# Values estimated by a neural network (not simulated directly)

Calculations on As6 O16 P2 Zr1 (C2) with ML-DFT-HSE06 yield a predicted band gap E_g of 5.15 eV. With ML-DFT-r2SCAN, we obtain for glassy In27Te30Se21S22 (at.%) (remark: a learned potential made the glass) a static dielectric constant ε_0 of 22.0.